These calculated values have been blurred a little, so none is exact

BN (F-43m), Mg on B's site next to a vacancy of B
functional: approximate DFT-HSE06
remark: Mg_B–v_B(0) can rearrange into a lower defect; Mg_B–v_B can rearrange into a lower defect
complex binding energy ((Mg_B–V_B)[0] formed from Mg_B[0] + V_B[0], positive = bound): 0.92 eV

monoclinic HfO2 (P21/c), In on Hf's site next to Sn on Hf's site
functional: approximate DFT-HSE06
(-1/0) level's depth below the conduction band minimum: 4.96 eV

HfZrO4 (Pc), Al on Hf's site next to Sr on Hf's site, an ordered alloy
functional: approximate DFT-HSE06
complex binding energy (n-type limit, EF = Ec, positive = bound): 0.46 eV

diamond cubic Si (Fd-3m), B on Si's site next to a vacancy of Si
functional: approximate DFT-HSE06
complex binding energy ((B_Si–V_Si)[+1] formed from B_Si[-1] + V_Si[+2], positive = bound): 0.62 eV

zircon-type HfSiO₄, migration of the S interstitial, -2 charge state
functional: approximate DFT-r2SCAN
remark: In r2SCAN a form with the displaced host atom further from the guest, or the host further rearranged, lies up to 0.7 eV below the lowest compact form
[0 0 1] migration barrier: 0.33 eV

AlN, S–B defect pair (SN–BAl)
functional: approximate DFT-HSE06
complex binding energy (neutral pair from neutral constituents, positive = bound): 1.39 eV

wurtzite GaN (P63mc), F on N's site
functional: approximate DFT-HSE06
(0/+2) level relative to the valence band maximum: 2.58 eV